Compound; Symmetry; Method; High-frequency dielectric constant
CsK7As8S24; #42; ML-HSE06; 4.00